Surrogate-model predictions

zincblende gallium antimonide, chlorine interstitial paired with a missing gallium atom | ML-estimated HSE06 | binding energy (positive if they attract) (v_Ga(-1) + Cl_i(+1) → v_Ga–Cl_i(0)) 1.17 eV